ML-r2SCAN+rVV10 with HSE06 band edges gives the Pt3Sn(111)/zircon-type HfSiO4(101) interface an electron barrier of 4.21 eV.
ML-r2SCAN+rVV10 with HSE06 band edges predicts that the CuAu(101)/ZrO2(001) (baddeleyite type) interface has an electron barrier of 1.46 eV.
ML-r2SCAN+rVV10 with HSE06 band edges gives the In(101)/zabuyelite-type Li2CO3(001) interface an electron barrier of 3.33 eV.
ML-r2SCAN+rVV10 with HSE06 band edges gives the TiAl(101)/zircon-type ScPO4(100) interface an electron barrier of 1.76 eV.
ML-r2SCAN+rVV10 with HSE06 band edges gives the Li(110)/spinel-type MgGa2O4(001) interface an electron barrier of 0.36 eV.
ML-r2SCAN+rVV10 with HSE06 band edges gives the RuAl(110)/orthorhombic perovskite-type CaTiO3(001) interface an electron barrier of 0.22 eV.
ML-r2SCAN+rVV10 with HSE06 band edges predicts that the Ag(001)/spinel-type ZnAl2O4(001) interface has an electron barrier of 2.33 eV.
ML-r2SCAN+rVV10 with HSE06 band edges gives Tl(0001) on ZrO2-ended BaZrO3(001) (cubic perovskite structure) an electron barrier of 1.48 eV.
ML-r2SCAN+rVV10 with HSE06 band edges predicts that Ru(0001) on Ta3N5(110) (pseudobrookite structure) has an electron barrier of 0.56 eV.
ML-r2SCAN+rVV10 with HSE06 band edges gives the La(001)/rock salt-type NaCl(110) interface an electron barrier of 1.18 eV.
ML-r2SCAN+rVV10 with HSE06 band edges gives Fe(110) on ZrO2-ended BaZrO3(001) (cubic perovskite structure) an electron barrier of 1.34 eV.
ML-r2SCAN+rVV10 with HSE06 band edges predicts that the W(110)/rock salt-type LiF(110) interface has an electron barrier of 5.45 eV.